Machine-learning estimates, not calculations

Task: estimate the ML-predicted r2SCAN+rVV10 result for Pm-3m LaZn(110) on Pm-3m HoHg(100).
Answer: work of interfacial separation 2.18 J/m2